Surrogate-model predictions

{"compound": "hexagonal perovskite Ba5Nb4O15(0001) with a hexagonal V2AlC(0001) overlayer", "method": "estimated r²SCAN+rVV10", "remark": "this method failed a lab check: work of separation", "work of interfacial separation [J/m^2]": 2.01}
{"compound": "CsCl-type ThTe(110) with an orthorhombic SrNbO3(010) overlayer", "method": "estimated r²SCAN+rVV10", "work of interfacial separation [J/m^2]": 1.8}
{"compound": "tetragonal Hf5Te4(110) with a bcc Mo(111) overlayer", "method": "estimated r²SCAN+rVV10", "work of interfacial separation [J/m^2]": 2.18}
{"compound": "orthorhombic Co2Si(001) with a β-Ta2N(10-10) overlayer", "method": "estimated r²SCAN+rVV10", "work of interfacial separation [J/m^2]": 3.95}
{"compound": "P-3m1 Ta2C(0001) on I4/mcm CoSn2(110)", "method": "estimated r²SCAN+rVV10", "work of interfacial separation [J/m^2]": 3.63}
{"compound": "cubic Cu3Au(110) with a fcc Pd(111) overlayer", "method": "estimated r²SCAN+rVV10", "work of interfacial separation [J/m^2]": 3.33}
{"compound": "fcc Pd(100) with a B2 YAg(111) overlayer", "method": "estimated r²SCAN+rVV10", "work of interfacial separation [J/m^2]": 3.88}
{"compound": "Fe(110)/MoC(10−11)", "method": "estimated r²SCAN+rVV10", "remark": "this method has passed no lab check, and failed one on pairs that react", "work of separation (WoS) [J/m^2]": 4.35}
{"compound": "cubic LaRu2(100) with a cubic Mo3Si(100) overlayer", "method": "estimated r²SCAN+rVV10", "work of interfacial separation [J/m^2]": 4.37}
{"compound": "bcc Nb(110) with an orthorhombic W2C(111) overlayer", "method": "estimated r²SCAN+rVV10", "work of interfacial separation [J/m^2]": 4.71}
{"compound": "Au(111)/ZnWO4(010)", "method": "estimated r²SCAN+rVV10", "remark": "this method failed a lab check: a work of adhesion's change between two substrates", "work of separation (WoS) [J/m^2]": 0.54}
{"compound": "Pm-3m FeRh(110) on Pm-3m Ni3Ge(110)", "method": "estimated r²SCAN+rVV10", "work of interfacial separation [J/m^2]": 4.55}